| compound | theory | result |
|---|---|---|
| Pnma YScO$_{3}$(100)/P4/ncc Sr$_{3}$SiO$_{5}$(110) interface, fit 2 | ML-r²SCAN+rVV10 with HSE06 band edges | valence band offset E$_{v}$(YScO$_{3}$) − E$_{v}$(Sr$_{3}$SiO$_{5}$) -0.99 eV |
| P6$_{3}$/mmc BN(0001)/P2/c InNbO$_{4}$(010) interface | ML-r²SCAN+rVV10 with HSE06 band edges | valence band offset E$_{v}$(BN) − E$_{v}$(InNbO$_{4}$) 1.10 eV |